Approximate values: calculated results with some random noise added.

Modelling Cd in place of Ga or In at the interface of In0.25Ga0.75As on GaAs(001) (1.56×10¹⁴ per cm²) with approximate r2SCAN meta-GGA, one finds that the energy at the Ga site in bulk GaAs relative to the main interface site is about 0.3 eV.
For the Sb-on-As substitutional defect at the interface of Al0.25Ga0.75As on (001)-oriented GaAs (at a coverage of 1.56 × 10¹⁴ atoms cm⁻²), the approximate r2SCAN meta-GGA ΔE_seg (GaAs bulk → interface) is about 0.0 eV.
Note on vacancy-assisted diffusion of substitutional Bi on Si sites in 4H-SiC (q=+1, unpaired electrons: 2): energy of the highest saddle point for an impurity jump with approximate HSE06 hybrid DFT is about 5.46 eV.
Q: What is the approximate HSE06 hybrid DFT migration barrier in the (0 0 1) plane for Hf migration by the interstitial mechanism in GeO2 (P42/mnm, rutile, charge +2) (remark: At the lowest form or the saddle a carrier is only weakly bound, and spreads over much of the supercell)? A: about 3.26 eV.
If you need the per-defect segregation energy for a Σ3(111) grain boundary in Mo with O in hole 1 and S in hole 3 and its roomy atom taken out, approximate r²SCAN (Ansatz, on a learned potential's structure, coarse mesh) gives -2.6 eV.
For a system consisting of silicon/SiGe (28.125% Ge), (001) orientation, at the in-plane lattice constant of Si, the approximate HSE06 with spin–orbit coupling valence band offset of the first layer with respect to the second layer is about -0.34 eV.
Density functional theory with approximate r2SCAN meta-GGA puts the ΔE_seg (Al0.25Ga0.75N bulk → interface) for the Ge-on-Al or Ge-on-Ga substitutional defect at the interface of Al0.25Ga0.75N on (0001) GaN (at a coverage of 0.95 × 10¹⁴ atoms cm⁻²) at about -0.1 eV.
Method: approximate r²SCAN+rVV10; property: work per unit area to separate the interface into two free surfaces; structure: P63mc ZnO(0001)A on Pnma Ca3SiO(110); value: about 2.21 J/m2.
According to approximate HSE06 hybrid DFT, the E_rel of the interface interstitial vs. the main interface site for the Si0.5Ge0.5/Si(001) heterojunction with O incorporated interstitially at the interface (at a coverage of 1.69 × 10¹⁴ atoms cm⁻²) (remark: the alloy is an ordered stand-in) equals 0.00 eV.
This section concerns the V_In-Mg_In associate in bixbyite In2O3 (Ia-3), whose E_bind for neutral pair from neutral constituents (positive = bound) in approximate HSE06 hybrid DFT is 1.2 eV.
In the case of the C_O-C_O associate in monoclinic ZrO2 (P21/c) (remark: a level of C_O–C_O may be missing), the metastable E(1-/0) - E_VBM from approximate PBE0 is 4.67 eV.
In approximate r²SCAN+rVV10 with HSE06 band edges, the valence band offset of the film with respect to the substrate associated with I41/a BaAu2O4(112) on P42/mnm NiF2(110) is 1.1 eV.
Note on the platinum(100)/1L-WSe2 contact (remark: this method failed a lab check: a barrier's change between two contacts, against spectra): Ec − EF at the interface with approximate r²SCAN+rVV10 with HSE06 band edges is about 0.87 eV.
Using approximate HSE06 hybrid DFT, we find that the E_bind for neutral pair from neutral constituents (positive = bound) for the Ge_Si-Al_Si associate in 4H-SiC is 0.1 eV.
For vacancy-assisted diffusion of substitutional In on Ni sites in fcc Ni, the Eb (solute–vacancy, positive = attractive) expected from approximate r2SCAN meta-GGA is about 0.38 eV.
We consider Fm-3m Au(110) on Pnma Bi2S3(100) (remark: this method failed a lab check: work of separation), for which the approximate r²SCAN+rVV10 work per unit area to separate the interface into two free surfaces is 0.22 J/m2.
This section concerns the C_N-C_N associate in c-BN, whose E(2-/1-) - E_VBM in approximate r2SCAN meta-GGA is 1.5 eV.
